Estimates for ideal, clean interfaces

{"formula": "ThNi2 (10-10) [P6/mmm] covered by Y3Ge5 (010) [Fdd2]", "xc": "estimated r2SCAN+rVV10", "separation work [J/m^2]": 3.41}
{"formula": "Cs2TeBr6 (100) [Fm-3m] covered by LuRh2 (100) [Fd-3m]", "xc": "estimated r2SCAN+rVV10", "remark": "this method failed a lab check: work of separation", "separation work [J/m^2]": 0.62}
{"formula": "W(110) on In2O3(01−12) (corundum structure)", "xc": "estimated r2SCAN+rVV10", "remark": "this method failed a lab check: a work of adhesion's change between two substrates", "ideal work of separation (W_sep) [J/m^2]": 3.06}
{"formula": "Fd-3m MgAl2O4(100) on P-43m Cu3NbSe4(100)", "xc": "estimated r2SCAN+rVV10", "separation work [J/m^2]": 0.86}
{"formula": "Cd (0001)/O-terminated PdCoO2 (0001)", "xc": "estimated r2SCAN+rVV10", "remark": "this method has passed no lab check, and failed one on pairs that react", "ideal work of separation (W_sep) [J/m^2]": 2.5}
{"formula": "Ba2ZrO4 (001) [I4/mmm] covered by CuAu3 (111) [Pm-3m]", "xc": "estimated r2SCAN+rVV10", "remark": "this method failed a lab check: work of separation", "separation work [J/m^2]": 0.83}
{"formula": "Al3Sc (111)/LiTaO3 (10−10)", "xc": "estimated r2SCAN+rVV10", "remark": "this method failed a lab check: a work of adhesion's change between two substrates", "ideal work of separation (W_sep) [J/m^2]": 1.28}
{"formula": "Ag2O (110) [Pn-3m] covered by SrGa4O7 (001) [C2/c]", "xc": "estimated r2SCAN+rVV10", "separation work [J/m^2]": 1.04}